Machine-learning estimates, not calculations

Ca(111)/KCl(110) interface / estimated r2SCAN+rVV10 (remark: this method failed a lab check: a work of adhesion's change between two substrates) / ideal work of separation: 0.47 J/m^2
hexagonal TaB<sub>2</sub>(10-11)/tetragonal MoSi<sub>2</sub>(101) / estimated r2SCAN+rVV10 / ideal work of separation: 3.78 J/m^2
Pt(111)/LiGaO<sub>2</sub>(010) interface / estimated r2SCAN+rVV10 (remark: this method failed a lab check: a work of adhesion's change between two substrates) / ideal work of separation: 1.38 J/m^2
F-43m InP(100) on Cmc21 BaMgF4(010) / estimated r2SCAN+rVV10 / ideal work of separation: 0.48 J/m^2
hexagonal Y<sub>5</sub>Ge<sub>3</sub>(10-10)/fcc Cu(100) / estimated r2SCAN+rVV10 / ideal work of separation: 2.78 J/m^2
Sc(0001)/O-terminated PtCoO<sub>2</sub>(0001) interface / estimated r2SCAN+rVV10 (remark: this method has passed no lab check, and failed one on pairs that react) / ideal work of separation: 6.41 J/m^2
B2 LiTl(111)/orthorhombic RbO(013) / estimated r2SCAN+rVV10 (remark: this method failed a lab check: work of separation) / ideal work of separation: 0.36 J/m^2
CsCl-type HoRh(110)/tetragonal CoPt(001) / estimated r2SCAN+rVV10 / ideal work of separation: 3.98 J/m^2